Provenance: each value below was estimated by a machine-learned model emulating the named method, and none was calculated or measured. Some random noise has been added.

ML-predicted DFT-r2SCAN puts the segregation energy (best interface site versus semiconductor bulk, negative values favour pile-up) for an extra Hf atom between lattice sites at the junction of HfGe₂ (C49) and Si(110) (remark: an idealized interface) at about -2.6 eV.
Property: minimum segregation energy (interface minus semiconductor interior, at the most favourable site); system: an extra H atom between lattice sites placed at the La-on-Si(100) interface (remark: an idealized interface); ML-predicted DFT-r2SCAN value: about -2.23 eV.
With the ML-predicted DFT-r2SCAN functional, the bulk-to-interface segregation energy for Pt at an interstitial site at an interface site in the Ni₃Ge (Cu3Au type)/Ge(110) stack (remark: an idealized interface) works out to -2.34 eV.
Our ML-predicted DFT-r2SCAN estimate of the interfacial segregation energy for a single B interstitial at the interface that SiGe(100) forms with YS (remark: an idealized interface) is -1.9 eV.
If you need the interfacial segregation energy (energy at the preferred interface site, taking the semiconductor interior as zero) for As on a host lattice site at the interface of Rh on Si(100) (remark: an idealized interface), ML-predicted DFT-r2SCAN gives -0.6 eV.
Question: For one Pd atom in an interstitial position at the buried interface of HfNi₂Si₂ (relaxed from COD 1539240)-covered Si(100) (remark: an idealized interface), what is the segregation energy (energy change on moving the dopant from inside the semiconductor to its most stable interface site) in ML-predicted DFT-r2SCAN? Answer: about -1.8 eV.
With the ML-predicted DFT-r2SCAN functional, the solute segregation energy (energy with the dopant at its preferred interface site less that with it in the semiconductor) for one Zr atom in an interstitial position where CoSi₂ meets SiGe(110) (remark: an idealized interface) works out to -2.86 eV.
For a single Ag interstitial at an interface site in the ScSi/SiGe(110) stack (remark: an idealized interface), the segregation energy (minimum dopant energy over interface sites minus its energy within the semiconductor) expected from ML-predicted DFT-r2SCAN is about -2.61 eV.
For the minimum segregation energy (interface minus semiconductor interior, at the most favourable site) for an extra Au atom between lattice sites sitting between the CoSi (FeSi type) film and the Si(110) surface (remark: an idealized interface), the ML-predicted DFT-r2SCAN value is about -3.0 eV.
If you need the segregation energy (final minus initial energy as the dopant leaves the semiconductor interior for the best interface site) for an interface between a-Ta₀.₇Ga₀.₃O₂.₂ and Si(100) containing substitutional Be (remark: an idealized interface; a learned potential made the glass), ML-predicted DFT-r2SCAN gives about -2.55 eV.
[ML-predicted DFT-r2SCAN] The segregation energy for Fe (bcc) on Ge(110) with Zn at a site normally held by Ge at the interface (remark: an idealized interface) is about -0.6 eV.
ML-predicted DFT-r2SCAN puts the interfacial segregation energy for an extra Ta atom between lattice sites at the TiPt₈/Si(110) interface (remark: an idealized interface) at -1.53 eV.
Next is the Al-on-Si substitution at the buried interface of a-Ta₀.₈Zr₀.₂O₂.₄-covered SiGe₃(001) (remark: an idealized interface; a learned potential made the glass), where ML-predicted DFT-r2SCAN puts the segregation energy (energy change on moving the dopant from inside the semiconductor to its most stable interface site) at -0.68 eV.
Turning to the Ru₂P/Ge(111) heterointerface hosting one Sn atom in place of a host Ge atom (remark: an idealized interface), the ML-predicted DFT-r2SCAN segregation energy (final minus initial energy as the dopant leaves the semiconductor interior for the best interface site) amounts to about -0.7 eV.
This section concerns Ta on Ge(100) with a substitutional Sn atom at the interface (remark: an idealized interface), whose bulk-to-interface transfer energy (dopant energy at the best interface site minus that in the semiconductor) in ML-predicted DFT-r2SCAN is 0.0 eV.
The minimum segregation energy (interface minus semiconductor interior, at the most favourable site) that ML-predicted DFT-r2SCAN assigns to In substituting for Si at the boundary between Si(111) and a film of CuAl (relaxed from COD 9017528) (remark: an idealized interface) is -1.65 eV.
If ML-predicted DFT-r2SCAN is used for Sn on a host lattice site at an interface site in the GdSi/SiGe(110) stack (remark: an idealized interface), the resulting interface segregation energy (lowest-energy interface site minus semiconductor bulk site) is -0.3 eV.
We consider In substituting for Si at the junction of CaAl₂ and Si(111) (remark: an idealized interface), for which the ML-predicted DFT-r2SCAN interface segregation energy (referenced to the dopant inside the semiconductor, negative if the best interface site attracts it) is -1.9 eV.
